Compound & Space group & Method & Absorption threshold for vertical transitions at α = 10 μm⁻¹ [eV] \\
\hline
Mg2Zn2HgGeS6 & Pmn21 & ML-r2SCAN shifted to the HSE06 gap & 3.19 \\
BeDy$_3$SiO$_7$ & P6$_3$ & ML-r2SCAN shifted to the HSE06 gap & 3.05 \\
ordered Mg$_{0.5}$Hg$_{0.5}$S & P$\bar{4}$m2 & ML-r2SCAN shifted to the HSE06 gap & 3.16 \\
C$_6$H$_4$Cl$_2$CuN$_2$Eu & P2$_1$/m & ML-r2SCAN+rVV10 shifted to the HSE06 gap & 1.74 \\